Properties predicted by machine learning for real and hypothetical materials.

At the ML-r²SCAN level, Y6Zn2InB6 (space group P6_3/mmc) shows a Drude plasma frequency of 2.8 eV.

At the ML-r2SCAN+U level, Mg4Ni4Ir2O13 (space group C2/m) shows a predicted electronic band gap of 0.0 eV.

At the ML model of a dielectric-dependent hybrid + SOC level, the β-Al0.5In0.5GaO3/β-AlIn0.5Ga0.5O3 heterojunction grown on β-Al0.25Ga1.75O3(001) (remark: this method failed a lab check) shows a valence band offset (first layer relative to the second layer) of 0.2 eV.

At the ML-r²SCAN level, PdGeAs (space group P2_13) shows an electrical resistivity at 300 K of 38 micro-ohm cm.

At the ML-PBEsol + SOC level, Mg2InSb3 (space group P-4m2) shows an electrical resistivity at 300 K of 41 micro-ohm cm.

According to ML-r²SCAN, MgGaCr2O8·2H2O (space group P-1) has a predicted electronic band gap of 2.2 eV.

At the ML-r²SCAN level, a dilute Sb solute in V (space group Im-3m) shows an enthalpy of dissolution of the solute from its elemental form of -0.9 eV.

At the ML-r²SCAN level, Ba5Ir2 (space group C2/c) shows a Drude plasma frequency of 1.6 eV.

At the ML-r²SCAN level, Sn3(P2O7)2(110) (space group P2_1/c) (from the bulk band edges) shows an E_vac − E_VBM of 7.2 eV.

According to ML-r²SCAN, the (100) surface of ScGeBO5 (space group P212121) has an E_vac − E_VBM of 7.3 eV.

At the ML-r²SCAN level, Cu2Au5 (space group I4/mmm) shows a rigidity modulus of 23 GPa.

According to ML-HSE06 + SOC, the Al0.8125Ga0.1875As0.75Sb0.25/In0.1875Al0.8125As0.75Sb0.25 heterojunction grown on InP(001) (remark: this method failed a lab check) has a valence band offset (first layer relative to the second layer) of 0.1 eV.